Rough figures, taken from calculations and perturbed at random.

[approximate r²SCAN with HSE06 band edges] The p-type SBH for an Ir contact on Ge (001) is about -0.03 eV.
Based on approximate r²SCAN+rVV10 with HSE06 band edges, the n-type SBH for the cubic HoTe (100)/tetragonal Sr3Ti2O7 (001) contact (remark: this method failed a lab check: a barrier's change between two metals on one substrate; 4f levels left out) is estimated at about 0.55 eV.
Approximate r²SCAN+rVV10 | tetragonal BaWO4 (001) with a tetragonal ZnSnP2 (100) overlayer | W_sep | about 0.80 J/m²
Approximate hybrid DFT (HSE06) E_bind for EF = Ev + Eg/2 (> 0 is attractive) for the Ti–Ca complex (Ti_Zr–Ca_Zr) in monoclinic zirconia (P21/c, #14): about 0.4 eV.
Approximate DFT (r2SCAN) | Cl on O's site next to Zn on Al's site in alpha-Al2O3 (R-3c) | (0/+) thermodynamic transition level above the valence band edge | 0.50 eV
Evaluating the dopant segregation energy (interface minus Si bulk) for lead substituted for germanium or silicon at the interface of Si0.5Ge0.5 grown on Si(001) (0.84×10¹⁴ atoms/cm²) (remark: the alloy is an ordered stand-in) with approximate DFT (r2SCAN) gives about -0.10 eV.
For the In0.125Ga0.875N–GaN heterointerface (substrate: GaN(10−10)) (remark: this method failed a lab check: barrier for holes), approximate HSE06 + spin-orbit coupling gives the valence band offset (In0.125Ga0.875N relative to GaN) as 0.16 eV.
Using approximate LDA (VASP, on a learned potential's structure, mesh ang: 32), we find that the GB segregation energy E_seg per defect for the Ru (10-11) grain boundary with S at interstitial site 2 is -1.2 eV.
For Cu(001) on KBr(110) (rock salt structure) (remark: this method failed a lab check: a work of adhesion's change between two substrates), we find the approximate r²SCAN+rVV10 W_sep to be about 0.4 J/m².
The short answer is that the approximate hybrid DFT (HSE06) E_bind for neutral defects (> 0 is attractive) for the vacancy–C complex (V_N–C_Ga) in gallium nitride (remark: C_Ga–v_N can rearrange into a lower defect) is 1.96 eV.
When the H–H complex (H_i–H_i) in ferroelectric orthorhombic hafnium oxide is treated with approximate hybrid DFT (HSE06), the E_bind for neutral defects (> 0 is attractive) is 3.5 eV.
The value we adopt for the approximate DFT (r2SCAN) (3+/4+) thermodynamic transition level above the valence band edge of the vacancy–vacancy complex (V_O–V_O) in cubic yttrium oxide is about 1.93 eV.
The approximate hybrid DFT (HSE06) value of the segregation energy from bulk GaAs for Te substituting for As at the In0.25Ga0.75As/GaAs(001) heterointerface (1.56×10¹⁴ atoms/cm²) is about -0.13 eV.
